Machine-learning estimates, not calculations

Interstitially diffusing La with charge +3 in ZrO2 (P42/nmc) (tetragonal) was studied in ML-predicted r2SCAN, where its diffusion barrier equals 2.88 eV.

Within ML-r2SCAN, I migration by the vacancy mechanism in ZnS (F-43m) (zinc-blende, on S's site, paired with a vacancy of S, charge +3) is found to have a migration barrier of 1.88 eV.

Hf on interstitial sites [+4] in CaF2 (Fm-3m) (fluorite-type) was studied in surrogate r2SCAN, where its migration barrier equals 2.91 eV.

Migration of interstitial W in HfO2 (Pca21) (polar orthorhombic, charge +1) was studied in ML-predicted HSE06, where its kinetic barrier to long-range diffusion equals 2.64 eV.

Ni_Mg bound to a nearest-neighbour Mg vacancy carrying total charge 0 in rock-salt MgO was studied in estimated r2SCAN, where its energy barrier for diffusion (excluding formation) equals 2.65 eV.

As on Ti moving with a neighbouring V_Ti in rock-salt TiN was studied in estimated r2SCAN, where its migration barrier equals 3.5 eV.

Within estimated r2SCAN, migration of interstitial Hf in ZrSiO4 (I41/amd) (zircon-type, charge +4) is found to have a migration energy of 1.13 eV.

Within ML-predicted HSE06, B migration by the interstitial mechanism in AlAs (F-43m) (zinc-blende, charge 0) is found to have a diffusion barrier of 1.21 eV.

Mo_B–V_B pair [0] in zinc-blende BAs was studied in estimated HSE06, where its long-range migration barrier equals 4.08 eV.

Within ML-estimated r2SCAN, diffusing In interstitials carrying total charge +3 in ZnTe (F-43m) (zinc-blende) is found to have a migration enthalpy of 1.17 eV.

Ta on the Ti site paired with a Ti vacancy with charge -3 in rutile TiO2 was studied in estimated HSE06, where its rate-limiting migration barrier equals 2.47 eV.

Interstitially diffusing Zr [0] in Si (diamond-cubic) was studied in ML-predicted r2SCAN, where its migration enthalpy equals 2.22 eV.